The following values are all machine-learning estimates of the named functional's results, rather than calculations or measurements. Some random noise has been added.

In estimated r2SCAN+rVV10, the work of separation after relaxation associated with an overlayer of Rh(111) on rutile-structured TiO₂(110) with S impurities at 7.8e14 cm⁻² at the buried interface (remark: this method failed a lab check: a work of adhesion's change between two substrates) is about 0.5 J/m^2.
For an interface holding S at a coverage of 1/4 ML between Nb(110) and YF₃(010) (remark: not checked against measurements), estimated r²SCAN gives the interfacial work of separation as 0.3 J/m^2.
Estimated relaxed work of adhesion for Rh(111) in contact with TiSi(110) across an interface containing C at 0.76 monolayer coverage (remark: this method has passed no lab check, and failed one on pairs that react) (estimated r2SCAN+rVV10): 3.0 J/m^2.
Estimated r²SCAN predicts the interfacial work of separation for Bi(0001) on RuB₂(110) with an amount of F equivalent to 1.43 ML trapped beneath the film (remark: not checked against measurements) to be 0.1 J/m^2.
For the Cu(001)/Mo₂C(111) boundary decorated with a sheet density of 4.1e14 N atoms per cm² (remark: this method has passed no lab check, and failed one on pairs that react), the relaxed work of adhesion expected from estimated r2SCAN+rVV10 is 2.8 J/m^2.
The predicted work of adhesion (energy per area to part the interface into relaxed surfaces, leaving the impurity where the energy is lower) for Pd(001) on InTaO₄(1̄11) with 9.8 atoms/nm² of Al between them (remark: this method failed a lab check: a work of adhesion's change between two substrates), using estimated r2SCAN+rVV10, is about 2.3 J/m^2.
For reference, the estimated r2SCAN+rVV10 relaxed film-substrate work of separation for Cr(110) on VC(001) with 9.1 atoms/nm² of S where the two meet (remark: this method has passed no lab check, and failed one on pairs that react) is 0.5 J/m^2.
If you need the separation energy per unit area (after relaxation, impurity kept on the side that minimizes the energy) for the Os(0001)/rutile-structured GeO₂(110) junction incorporating F at a dose of 7.0e14 cm^-2 (remark: not checked against measurements), estimated r²SCAN gives about 0.88 J/m^2.
The value we adopt for the estimated r2SCAN+rVV10 impurity-modified work of separation of the TiN(001)/Y₂O₃(110) boundary decorated with Zr at 0.33 monolayer coverage (remark: this method failed a lab check: a work of adhesion's change between two substrates) is 2.0 J/m^2.
Density functional theory with estimated r2SCAN+rVV10 puts the interfacial work of separation for the Ag(111)/C-terminated WC(0001) interface after the addition of C at an areal density of 7.8 nm^-2 (remark: this method has passed no lab check, and failed one on pairs that react) at 0.6 J/m^2.
The estimated r2SCAN+rVV10 prediction for the relaxed work of adhesion of the Au(111)/baddeleyite-structured HfO₂(1̄11) boundary decorated with 12.6 atoms of B per square nanometre (remark: this method failed a lab check: a work of adhesion's change between two substrates) is 1.2 J/m^2.
The estimated r²SCAN result for the work of separation of Sn(100) on TaSi₂(101̄1) with Mn at an areal density of 9.9 nm^-2 trapped beneath the film (remark: not checked against measurements) is 2.3 J/m^2.
Modelling Au(001)/α-cristobalite-structured SiO₂(101) with B impurities at 7.3e14 cm⁻² between film and substrate (remark: this method failed a lab check: a work of adhesion's change between two substrates) with estimated r2SCAN+rVV10, one finds that the relaxed work of separation (cost per unit area of detaching the film, with the impurity on the more favourable face) is 0.28 J/m^2.
Density functional theory with estimated r²SCAN puts the relaxed work of separation (impurity left on the energetically preferred surface) for Na(110)/N-terminated ε-TaN-structured TaN(112̄1) with O impurities at 1.1e15 cm⁻² between film and substrate (remark: not checked against measurements) at about 1.7 J/m^2.
Estimated r²SCAN puts the relaxed work of separation (impurity left on the energetically preferred surface) for a layer of CoAl(110) on a substrate of baddeleyite-structured ZrO₂(1̄11) with 8.3e14 atoms/cm² of B sandwiched between them (remark: not checked against measurements) at about 1.2 J/m^2.
The value we adopt for the estimated r²SCAN relaxed work of separation of Cd(0001) on LiNbO₃(112̄0) with Al at 13.5 atoms per nm² where the two meet (remark: not checked against measurements) is about 1.0 J/m^2.
For Ag(111) on B-terminated TaB₂(0001) with F at an areal density of 6.9 nm^-2 where the two meet (remark: not checked against measurements), the relaxed work of separation (impurity left on the energetically preferred surface) at the estimated r²SCAN level of theory is 0.7 J/m^2.
If estimated r2SCAN+rVV10 is used for VN(001) covered first with a sheet density of 4.0e14 F atoms per cm² and then with Sn(100) (remark: this method has passed no lab check, and failed one on pairs that react), the resulting film-substrate work of separation (including relaxation, with the impurity remaining on the surface where it is more stable) is 0.7 J/m^2.
